Machine-learning estimates, not calculations

Crystal  Method  Remark  Work of separation [J/m^2]
trigonal TiSe2 (0001)/trigonal La2O3 (0001)  ML-predicted r2SCAN+rVV10  this method failed a lab check: work of separation  0.4